Estimates, from a fitted model

# ML-estimated room-temperature thermal conductivity [W/(m K)]; ML-estimated atomic volume [Å³/atom]; ML-estimated modulus of compression [gigapascals]
Mg2YbP2, 4.12 21.3 63
P9CeTe6, 1.68 25.4 30.3
ZnNd2Se4, 1.31 25.8 59
Sn3La2S6, 0.76 24.8 51
RbSrCl3, 1.29 33.1 21.9
La5Al1.88Ga0.12Sb6, 1.27 31.1 61
Ba3Ti2S7, 0.498 24.8 53
SrYbP2, 2.41 23.7 73
GeC (germanium carbide), 536 11.92 198
HgTe2, 0.86 31.3 30.4
Ag2CdSiSe4 (space group I222, orthorhombic), 0.414 24.9 49.6
ScAsTe, 2.56 22.3 73
Ba0.03Sr0.97SnO3, 3.95 13.13 165
BaEu2CdO5, 2.74 15.44 110
OCoSb (space group F-43m, cubic), 6.3 14.20 145
Ba4DyB3O10, 1.50 15.19 76
Be4Ge2O7(OH)2 (space group Cmc21, orthorhombic), 7.1 9.45 77
Li3SmV2O8, 2.63 12.29 75
Y0.95Tm0.05GaO3, 6.0 12.04 181
Na2Cd3Te4, 0.68 31.4 25.3
BaSrBiS3F, 0.78 25.3 42.8
NiPbTe, 10.9 22.6 55
Sr6Ge3PbSe14, 0.53 28.1 37.3
B4CBr6O, 2.55 25.8 10.1
In0.8992Bi0.0278Te, 0.70 31.2 31.0
Mg2Sn0.35Si0.65, 3.99 22.8 49.9
TbScP2S6, 1.32 21.7 41.1
Co0.95Ru0.05As2, 8.9 15.42 146
AgTl2Br0.06I2.94, 0.204 34.8 19.8
BiEu2Sb2, 4.40 31.3 37.9
KHo(WO4)2, 2.89 13.08 113
NdAl3Co2O8, 3.75 10.11 189